Surrogate-model predictions

| Crystal | Theory | W_sep [J m-2] |
|---|---|---|
| marcasite-type NiSb2(010) on top of orthorhombic YGe3(001) | ML-r2SCAN+rVV10 | 1.3 |
| monoclinic BaBiO3(111) on top of orthorhombic Ag2SeO4(011) | ML-r2SCAN+rVV10 | 0.93 |